# Values estimated by a neural network for materials that may not exist

When a phosphorus antisite on the calcium site (PCa) in CaP₂O₆ [P3̄1m, no. 162] (in the growth limit that most favours this defect) is calculated with ML-r2SCAN with HSE06 band edges (remark: further charges may be stable), the formation energy (EF = Eg/2) is 3.77 eV.